Machine-learning estimates, not calculations

## A-La2O3, Ca-O pair (Ca_La–O_i)
ML-estimated hybrid DFT (HSE06) results
remark: shallow levels aren't counted
ε(-1/-3) − E_v: 2.36 eV

## α-quartz SiO2, C-vacancy pair (C_O–V_Si)
ML-predicted hybrid DFT (HSE06) results
remark: shallow levels aren't counted
ε(+1/0) − E_v: 3.84 eV

## monoclinic ZrO2, Ag-Sr pair (Ag_Zr–Sr_Zr)
ML-estimated hybrid DFT (HSE06) results
remark: shallow levels aren't counted
ε(-4/-5) − E_v: 2.48 eV

## InGaZnO4 in P2/m, W on In's site next to Y on Zn's site, an ordered alloy
ML-predicted hybrid DFT (HSE06) results
remark: shallow levels aren't counted
ε(+3/+2) − E_v: 2.32 eV

## cubic Y2O3 in Ia-3, Mn on Y's site next to a vacancy of O
ML-predicted hybrid DFT (HSE06) results
remark: shallow levels aren't counted
ε(-1/-2) − E_v: 5.13 eV

## MgO in Fm-3m, interstitial H next to interstitial Ni
ML-hybrid DFT (HSE06) results
remark: shallow levels aren't counted
ε(+1/-1) − E_v: 4.99 eV

## α-Al2O3 in R-3c, Ca on Al's site next to Sn on Al's site
estimated hybrid DFT (HSE06) results
remark: shallow levels aren't counted
ε(+1/0) − E_v: 0.66 eV

## InP, Al-P pair (Al_In–P_In)
estimated hybrid DFT (HSE06) results
remark: shallow levels aren't counted
ε(+1/0) − E_v: 1.02 eV

## h-BN in P63/mmc, Ge on B's site next to Se on N's site
surrogate hybrid DFT (HSE06) results
remark: shallow levels aren't counted
ε(+1/0) − E_v: 1.79 eV

## diamond (C), Cl-F pair (Cl_i–F_i)
estimated hybrid DFT (HSE06) results
remark: shallow levels aren't counted
ε(0/-1) − E_v: 4.14 eV

## m-HfO2, hafnium divacancy (V_Hf–V_Hf)
ML-predicted hybrid DFT (HSE06) results
remark: shallow levels aren't counted
ε(0/-2) − E_v: 1.73 eV

## Si2N2O in Cmc21, In on Si's site next to a vacancy of O
ML-estimated hybrid DFT (HSE06) results
remark: shallow levels aren't counted
ε(-1/-2) − E_v: 6.49 eV

## C-type Sc2O3, Ga-Sn pair (Ga_Sc–Sn_Sc)
ML-predicted hybrid DFT (HSE06) results
remark: shallow levels aren't counted
ε(+1/-1) − E_v: 4.3 eV

## Ge, C-Te pair (C_Ge–Te_Ge)
ML-estimated hybrid DFT (HSE06) results
remark: shallow levels aren't counted
ε(+2/+1) − E_v: 0.37 eV

## β-Si3N4, Ga-H pair (Ga_Si–H_i)
ML-predicted hybrid DFT (HSE06) results
remark: shallow levels aren't counted
ε(0/-2) − E_v: 4.04 eV

## GaN, As-Fe pair (As_N–Fe_i)
ML-predicted hybrid DFT (HSE06) results
remark: shallow levels aren't counted
ε(+3/+2) − E_v: 0.18 eV

## ZrSiO4 in I41/amd, La on Zr's site next to a vacancy of Si
ML-estimated hybrid DFT (HSE06) results
remark: shallow levels aren't counted
ε(-1/-2) − E_v: 2.57 eV

## 4H-SiC in P63mc, Au-B pair (Au_Si–B_C)
ML-estimated hybrid DFT (HSE06) results
remark: shallow levels aren't counted
ε(-2/-3) − E_v: 2.93 eV

## β-Ga2O3, Cu-Cr pair (Cu_Ga–Cr_i)
surrogate hybrid DFT (HSE06) results
remark: shallow levels aren't counted
ε(+3/+2) − E_v: 0.51 eV

## bixbyite In2O3 in Ia-3, Ag on In's site next to N on O's site
ML-estimated hybrid DFT (HSE06) results
remark: shallow levels aren't counted
ε(+4/+3) − E_v: 0.51 eV

## ordered Hf0.5Zr0.5O2 in Pc, C-Na pair (C_Zr–Na_Hf), atomically ordered alloy
surrogate hybrid DFT (HSE06) results
remark: shallow levels aren't counted
ε(-1/-3) − E_v: 1.83 eV

## 2H-WSe2, Be-Re pair (Be_W–Re_W)
ML-estimated hybrid DFT (HSE06) results
remark: shallow levels aren't counted
ε(0/-1) − E_v: 0.23 eV

## GaAs, Sr-O pair (Sr_Ga–O_i)
ML-estimated hybrid DFT (HSE06) results
remark: shallow levels aren't counted
ε(+1/0) − E_v: 0.12 eV

## Si, pair made of a substitutional Te atom and vanadium at an interstitial site
ML-predicted hybrid DFT (HSE06) results
remark: shallow levels aren't counted
ε(+2/+1) − E_v: 0.3 eV